Estimated by a model fitted to DFT

## ScPd3(111)/Cu(111) interface
estimated r²SCAN+rVV10 results
work per unit area to separate the interface into two free surfaces: 3.35 J/m^2

## Cs(110)/Gd2BiO2(001) interface
estimated r²SCAN+rVV10 results
work per unit area to separate the interface into two free surfaces: 1.1 J/m^2

## P6/mmm ScB2(0001) on Pm-3m YPt3(110)
estimated r²SCAN+rVV10 results
work per unit area to separate the interface into two free surfaces: 5.04 J/m^2

## P63/mmc Ti3Al(10-10) on Pm-3m LaCd(111)
estimated r²SCAN+rVV10 results
work per unit area to separate the interface into two free surfaces: 2.62 J/m^2